Approximate values from a learned model for known or invented materials.

amorphous SiO2/HfO2 stack with an oxide layer whose cations are 75% magnesium and 25% praseodymium / ML-r²SCAN (remark: a learned potential made the glass; this method failed a lab check; the HfO2 is largely crystalline) / ΔV_th -0.435 V
CaCuMoN2O10 (R-3m, rhombohedral) / ML-r²SCAN (remark: without LO-TO splitting) / top zone-centre optical mode 1340 cm⁻¹
CrGa2Al (P4/mmm) / ML-r²SCAN / bulk modulus 92 GPa
Na2CdOF2 (I4/mmm) / ML-r2SCAN+rVV10 / bulk modulus 83 GPa